{"formula": "Fm-3m ScN(100) covered by P6/mmm AlB2(10-11)", "xc": "ML-r2SCAN+rVV10 with HSE06 band edges", "remark": "this method failed a lab check", "Schottky barrier to the conduction band [eV]": -0.07}
{"formula": "HfCaLi2Cl8", "sg": "P2/m, #10", "xc": "ML-HSE06", "estimated bandgap energy [eV]": 4.80}
{"formula": "ZnxCd1−xSe (x = 0.625)/MgSe1−xTex (x = 0.1875) heterojunction, pseudomorphic on ZnTe(001)", "xc": "ML-HSE06 with spin–orbit coupling", "remark": "this method failed a lab check", "valence band step from MgSe0.8125Te0.1875 to Zn0.625Cd0.375Se [eV]": 0.50}
{"formula": "BeAg2Br4", "sg": "I-4, #82", "xc": "ML-r²SCAN", "bulk modulus [GPa]": 23.1}
{"formula": "P6422 TaSi2(0001) on a P63/mmc InGaO3(0001) substrate", "xc": "ML-r2SCAN+rVV10", "remark": "this method failed a lab check", "work of separation [J m-2]": 1.97}
{"formula": "a-SiCNH (atomic ratio Si:C:N:H = 9:61:4:26, density 2.228 g/cm³)", "xc": "ML-r²SCAN", "remark": "a learned potential made the glass", "static k value": 9.3}
{"formula": "amorphous As30Te25S27Se18", "xc": "an ML model of a learned potential", "mass density ρ_m [g/cm³]": 4.22}
{"formula": "Fm-3m Na2S(111)/Ia-3d Y3Al5O12(100)", "xc": "ML-r2SCAN+rVV10 with HSE06 band edges", "valence band step from Y3Al5O12 to Na2S [eV]": 1.73}
{"formula": "a-Ti0.61Cu0.18N0.14Zr0.07", "xc": "ML-r²SCAN", "remark": "a learned potential made the glass", "material density [g/cm³]": 5.51}
{"formula": "PTa2B28", "sg": "R3, #146", "xc": "ML-r²SCAN", "bulk modulus [GPa]": 233}
{"formula": "IrZr6Se2", "sg": "P-62m, #189", "xc": "ML-r²SCAN", "enthalpy of formation [eV atom⁻¹]": -0.93}
{"formula": "BiSnCa2(1 0 4) surface", "sg": "P4/mmm, #123", "xc": "ML-r2SCAN+rVV10", "work function φ [eV]": 3.38}
{"formula": "F-43m BN(100)/Ia-3 In2O3(110)", "xc": "ML-r2SCAN+rVV10 with HSE06 band edges", "valence band step from In2O3 to BN [eV]": 1.87}
{"formula": "LaSrAsC", "sg": "P63/mmc, #194", "xc": "ML-PBEsol", "bulk modulus [GPa]": 56}
{"formula": "Pt2CoHf6", "sg": "Amm2, #38", "xc": "ML-r²SCAN", "estimated bandgap energy [eV]": 0.00}
{"formula": "Fe2BCr(1 1 0) surface", "sg": "Fm-3m, #225", "xc": "ML-BEEF-vdW, on RPBE's structures", "N adsorption energy (BEEF-vdW) [eV]": -1.43}
{"formula": "MnSr3O5", "sg": "P321, #150", "xc": "ML-r2SCAN+U", "electron effective mass [mₑ]": 9.6}
{"formula": "AlPSe2S2", "sg": "I222, #23", "xc": "ML-r2SCAN+rVV10", "bulk modulus [GPa]": 16.4}
{"formula": "single-layer SnSe supported on PtTe2", "xc": "ML-r2SCAN+rVV10 with HSE06 band edges", "remark": "this method failed a lab check", "Schottky barrier to the conduction band [eV]": 0.93}
{"formula": "copper containing dissolved calcium at 850 kelvin", "xc": "ML-r²SCAN", "grain-boundary segregation free energy ΔG_seg [eV]": -1.33}
{"formula": "TiAl2SrS6", "sg": "C2/c, #15", "xc": "ML-r²SCAN", "enthalpy of formation [eV atom⁻¹]": -1.54}
{"formula": "CaTl/HfO2", "xc": "ML-r²SCAN", "remark": "a learned potential made the glass; this method failed a lab check", "effective metal work function [eV]": 3.29}
{"formula": "ScZr2N2", "sg": "Cmce, #64", "xc": "ML-r²SCAN", "enthalpy of formation [eV atom⁻¹]": -1.64}
{"formula": "a-Nb0.66Ta0.22Ge0.12O2.44", "xc": "ML-r2SCAN+rVV10", "remark": "a learned potential made the glass", "material density [g/cm³]": 4.79}
{"formula": "β-AlxIn1−xGaO3 (x = 0.75)/β-(AlxGa1−x)2O3 (x = 0.625) heterojunction, pseudomorphic on β-Ga2O3(001)", "xc": "an ML model of a dielectric-dependent hybrid with spin–orbit coupling", "remark": "this method failed a lab check", "valence band step from β-Al1.25Ga0.75O3 to β-Al0.75In0.25GaO3 [eV]": 0.16}
{"formula": "NaxAg1−xSbO3 (x = 0.5)/PbTiO3 heterojunction, pseudomorphic on SrTiO3(001)", "xc": "an ML model of a dielectric-dependent hybrid with spin–orbit coupling", "remark": "this method failed a lab check", "conduction band step from Na0.5Ag0.5SbO3 to PbTiO3 [eV]": 1.55}
{"formula": "InxAl1−xAs (x = 0.0625)/AlAs1−xPx (x = 0.5625) heterojunction, pseudomorphic on Ge(110)", "xc": "ML-HSE06 with spin–orbit coupling", "remark": "this method failed a lab check", "conduction band step from In0.0625Al0.9375As to AlAs0.4375P0.5625 [eV]": -0.16}
{"formula": "Zn5Pd4(0 0 1) surface", "sg": "P4/mmm, #123", "xc": "ML-r2SCAN+rVV10", "work function φ [eV]": 4.08}
{"formula": "CuPd(110)/BeO(10−10) interface", "xc": "ML-r2SCAN+rVV10 with HSE06 band edges", "Schottky barrier to the conduction band [eV]": 5.64}
{"formula": "P-3m1 MgI2(0001) covered by Fm-3m YP(100), lattice match 2", "xc": "ML-r2SCAN+rVV10 with HSE06 band edges", "remark": "this method failed a lab check", "Schottky barrier to the conduction band [eV]": 1.18}
{"formula": "Fm-3m NbN(100) on a P4/nmm BiOCl(001) substrate", "xc": "ML-r2SCAN+rVV10", "remark": "this method failed a lab check", "work of separation [J m-2]": 0.61}
{"formula": "Hg2Li2BrClO2", "sg": "Cmme, #67", "xc": "ML-r²SCAN", "hole effective mass [mₑ]": 1.59}